Machine-learning estimates, not calculations

ML-r²SCAN+rVV10 gives cubic K(111) grown on orthorhombic Hf<sub>3</sub>AlN(001) a work of separation per unit area of 0.8 J/m2.

ML-r²SCAN+rVV10 predicts that rhombohedral RbHoSe<sub>2</sub>(10-11) grown on orthorhombic BaCO<sub>3</sub>(001) has a work of separation per unit area of 0.6 J/m2.

ML-r²SCAN+rVV10 gives cubic NbC(100) grown on tetragonal CuAu(101) a work of separation per unit area of 2 J/m2.

ML-r²SCAN+rVV10 predicts that Fd-3m Ti2C(100) on Pnma PdGe(101) has a work of separation per unit area of 2.7 J/m2.